Machine-learning estimates, not calculations

crystal	method	ideal work of separation [J m⁻²]
Pm-3m TiRe(100) on Pmmn Ag3Sn(021)	ML-predicted r2SCAN+rVV10	3.46